ML-r2SCAN meta-GGA gives La2RhGe2 (P4/mbm) a resistivity times mean free path along best axis of 19.9 ×10⁻¹⁶ Ω m².
ML-r2SCAN meta-GGA predicts that PrRh3Rb (Pm-3m) has an elastic constant (C44) of 25.6 GPa.
ML-r2SCAN+rVV10 gives a Mo(110)/ZrO₂(001) (baddeleyite structure) stack a spacing of 1.48 Å.
ML-r2SCAN shifted to the HSE06 gap gives yttrium gallium oxide (Y₃GaO₆) (P2₁/c) a refractive index at long wavelengths of 1.94.
ML-r2SCAN+rVV10 shifted to the HSE06 gap predicts that Cs₂Sc₂TeS₆ (C2/m) has a Abbe number of 6.5.
ML-r2SCAN meta-GGA predicts that nickel ruthenium rhodium antimonide (NiRuRhSb) (F4̄3m) has a spin polarisation of current of 40 %.
ML-r2SCAN meta-GGA gives Gd₂SiO₅ (Pbam) an elastic constant (C12) of 105 GPa.
ML-r2SCAN meta-GGA predicts that ordered Ca₀.₅Sr₀.₅F₂ (I4₁/amd) has a strongest infrared line of 241 cm-1.